| Compound | Symmetry | Case | Functional | Work function Φ [eV] |
|---|---|---|---|---|
| (112̄0)-oriented Ti₃SnCN surface | #164 | - | ML-r2SCAN | 3.4 |
| AsGeTe2 | R-3m | (10-14) surface | ML-r²SCAN+rVV10 | 4.4 |